Within ML-r2SCAN with hybrid band edges, the Al0.7Ca0.3O0.98N0.25–gallium nitride interface (remark: a learned potential made the glass; this method failed a lab check) is found to have a ΔE_c (barrier for electrons) of 1.81 eV.
Hydrogen at an interstitial site in monoclinic ZnIn2O4 [P21/c, #14] was studied in ML-DD-RSH-CAM (remark: further charges may be stable), where its (0/1−) acceptor level above the valence band equals 4.30 eV.
non-crystalline Ge33Sb22Te45 was studied in an ML model of a learned potential, where its mass per unit volume equals 5.71 g/cc.
tetragonal Sr2BaO2F2 [I4/mmm, #139] was studied in ML-PBEsol+U, where its static ε_r equals 19.3.
The (114) surface of tetragonal SiS2 [I-42d, #122] was studied in ML-r²SCAN, where its ionization energy equals 6.60 eV.
monoclinic TaNi2Se3 [P21/m, #11] was studied in ML-r²SCAN, where its estimated band-gap energy equals 0.00 eV.
rhombohedral Sr3La3Ti2Al2 [R3, #146] was studied in ML-r²SCAN, where its ω_p equals 1.37 eV.
A chlorine atom occupying a sulfur lattice site in monoclinic Ca2P2S6 [P21/c, #14] was studied in ML-r2SCAN with HSE06 band edges (remark: further charges may be stable), where its (1+/0) donor level above the valence band equals 2.11 eV.
Within ML-DD-RSH-CAM, a sulfur vacancy in trigonal S [P3121, #152] (remark: further charges may be stable) is found to have a (0/1−) acceptor level above the valence band of 2.34 eV.
amorphous Ge11Te89 was studied in ML-r2SCAN+D3 (remark: a learned potential made the glass), where its estimated E_gap (excl. tail states) equals 0.89 eV.
Within ML-r2SCAN+rVV10, diiridium phosphide (111) deposited on SrBi2O4(100) (remark: this method failed a lab check) is found to have a W_sep of 0.87 J/m2.
Within ML-HSE, an iron atom occupying a cadmium lattice site in chalcopyrite CdSiSb2 (remark: further charges may be stable) is found to have a (1+/0) donor level above the valence band of 0.01 eV.
Within ML-r2SCAN+U on a learned potential's paths, Ba migration by the vacancy mechanism in BaMn4Fe4Ni6O19 [Cc] (charge: 3, path: the easiest) is found to have a migration energy barrier of 2.79 eV.
Within ML-r2SCAN+rVV10, amorphous Al64Mg36 oxynitride with 52% N (remark: a learned potential made the glass) is found to have a Young's modulus of 170 GPa.
Within ML-r2SCAN+rVV10, monoclinic MgZnP2Xe3F20 [Cm, #8] is found to have an estimated band-gap energy of 3.28 eV.
Within ML-HSE06+SOC, Al0.875Ga0.125Sb/In0.875Al0.125As on In0.125Al0.875Sb(001) (remark: this method failed a lab check) is found to have a valence band lineup (Al0.875Ga0.125Sb measured from In0.875Al0.125As) of 0.15 eV.
non-crystalline Ta0.57Y0.43O2.07 was studied in ML-r2SCAN+rVV10 (remark: a learned potential made the glass), where its formation energy per atom equals -3.41 eV atom⁻¹.
non-crystalline Ga53S24Te23 was studied in an ML model of a learned potential, where its mass per unit volume equals 4.50 g/cc.
Fd-3m PrMg2(110) on Fm-3m K2PdCl6(110) was studied in ML-r2SCAN+rVV10 (remark: this method failed a lab check), where its W_sep equals 3.17 J/m2.
Within ML-r2SCAN+rVV10 with HSE06 band edges, Ga on Ge's site in GeS [Pnma] (in the growth that favours it most) (remark: further charges may be stable) is found to have a defect formation enthalpy with the Fermi energy at midgap of 0.91 eV.
Within ML-r²SCAN, the Pd3Sc/hafnium oxide interface (remark: a learned potential made the glass; this method failed a lab check) is found to have an effective workfunction Φ_eff of 4.18 eV.
S on F's site in K2GeF6 [P-3m1] was studied in ML-HSE (remark: further charges may be stable), where its (1+/0) donor level above the valence band equals 3.63 eV.
amorphous Mg92La8 oxynitride with 35% N was studied in ML-r2SCAN+rVV10 (remark: a learned potential made the glass), where its density (d) equals 3.25 g/cc.
the a-SiO2/a-HfO2 heterostructure with a ternary oxide interlayer of 75 cation% B and 25 cation% Cs was studied in ML-r²SCAN (remark: a learned potential made the glass; this method failed a lab check; the HfO2 is largely crystalline), where its ΔV_th equals -0.968 V.
Within ML-r2SCAN+rVV10 with HSE06 band edges, Ti2CCl2/ML indium monoselenide (remark: this method failed a lab check) is found to have an n-type Schottky barrier of 0.70 eV.
Within ML-r2SCAN+rVV10 with HSE06 band edges, sodium yttrium sulfide (10-14) covered by cesium oxide (10-14) is found to have a valence band lineup (Cs2O measured from NaYS2) of 0.50 eV.
The (11-22) surface of hexagonal TaMo2S6 [P63/mcm, #193] was studied in ML-r²SCAN, where its E_surf equals 0.85 J/m2.
Al0.6875Ga0.3125N/In0.0625Al0.25Ga0.6875N on GaN(0001) was studied in ML-HSE06+SOC (remark: this method failed a lab check), where its valence band lineup (Al0.6875Ga0.3125N measured from In0.0625Al0.25Ga0.6875N) equals -0.29 eV.
TiN(001) on BAs(110) (zinc blende structure) was studied in ML-r2SCAN+rVV10 with HSE06 band edges, where its n-type Schottky barrier equals 1.31 eV.
The (51-2) surface of monoclinic Y3C4Zn7 [C2/m, #12] was studied in an ML model of the study of adsorption in HSE06 (starting from r2SCAN's structures), where its E_ads(H) from HSE06 equals -0.71 eV.
Within ML-r2SCAN+rVV10, Pnma CaTiO3(100) on P-3m1 CaZn2P2(10-11) (remark: this method failed a lab check) is found to have a W_sep of 0.74 J/m2.
Within ML-HSE06+SOC, the interface of Ge0.15625Si0.84375 with Ge0.0625Si0.9375 on Si0.75Ge0.25(001) (remark: this method failed a lab check) is found to have a conduction band lineup (Si0.9375Ge0.0625 measured from Si0.84375Ge0.15625) of -0.08 eV.